Output of a DFT surrogate for known or invented materials (not calculations):

We ran ML-r2SCAN on In14NiGa in Amm2 and found that its real part of the relative permittivity at 633 nm is -35.6.
We ran ML-r2SCAN on Y2Pt2ZnSn3 in Pmmm, no. 47 and found that its real part of the relative permittivity at 633 nm is 0.7.
When La2SnGa10 in I4/mmm is calculated with ML-r2SCAN, the real part of the relative permittivity at 633 nm is -7.3.
We ran ML-r²SCAN+rVV10 on La5Bi10Sb3 in I-4m2, no. 119 and found that its real part of the relative permittivity at 633 nm is -2.2.
When Cu2Ag3Au2 in Cmmm, no. 65 is calculated with ML-r2SCAN, the real part of the relative permittivity at 633 nm is -12.9.
We ran ML-r2SCAN on Mn6Be5Fe4C5 in P63/mmc, no. 194 and found that its real part of the relative permittivity at 633 nm is 2.9.
We ran ML-r2SCAN on MgZnIn3Au4 in I-42m, no. 121 and found that its real part of the relative permittivity at 633 nm is -20.9.
We ran ML-r2SCAN on Ca2Zn5Ga2Cu6Sn5 in Pbam, no. 55 and found that its real part of the relative permittivity at 633 nm is -5.7.
We ran ML-r2SCAN on Y2Mg3Al5Zn3Rh in Pmmm, no. 47 and found that its real part of the relative permittivity at 633 nm is -3.8.
When YGeB4 in Cmmm, no. 65 is calculated with ML-r2SCAN, the real part of the relative permittivity at 633 nm is 0.9.
When PtRh4B4 in P42/n, no. 86 is calculated with ML-r2SCAN, the real part of the relative permittivity at 633 nm is 3.5.
We ran ML-r²SCAN+rVV10 on Ba2PdSn in R3m, no. 160 and found that its real part of the relative permittivity at 633 nm is -4.4.
When Ba2Zn2Al in C2/m is calculated with ML-r2SCAN, the real part of the relative permittivity at 633 nm is -2.7.
When GaZr4Te8 in R-3m, no. 166 is calculated with ML-r²SCAN+rVV10, the real part of the relative permittivity at 633 nm is 2.2.
When CaIr6Ga4 in P-6m2, no. 187 is calculated with ML-r2SCAN, the real part of the relative permittivity at 633 nm is 1.1.
We ran ML-r2SCAN on Cd2GaSe4 in Fd-3m, no. 227 and found that its real part of the relative permittivity at 633 nm is 4.2.
When Sc2MgAg3Zn4 in P-4m2, no. 115 is calculated with ML-r2SCAN, the real part of the relative permittivity at 633 nm is -7.6.
We ran ML-r2SCAN on HfZr3Sn8Pt4 in P-6, no. 174 and found that its real part of the relative permittivity at 633 nm is 1.7.
When Ca7Mg3TiIr5 in P42/mmc, no. 131 is calculated with ML-r2SCAN, the real part of the relative permittivity at 633 nm is -2.3.
When Pb3Ag in Cmmm is calculated with ML-r2SCAN, the real part of the relative permittivity at 633 nm is -20.1.
We ran ML-r2SCAN on Cr4Ir5Al in P4/mmm, no. 123 and found that its real part of the relative permittivity at 633 nm is 2.5.
When Sr2Sc10Ga2GeIr9 in P3m1 is calculated with ML-r2SCAN, the real part of the relative permittivity at 633 nm is 0.7.
When Y4Mg3Ir in P4/mmm, no. 123 is calculated with ML-r2SCAN, the real part of the relative permittivity at 633 nm is -2.1.
We ran ML-r2SCAN on Sc4AlZnCu2 in P21/m and found that its real part of the relative permittivity at 633 nm is -0.5.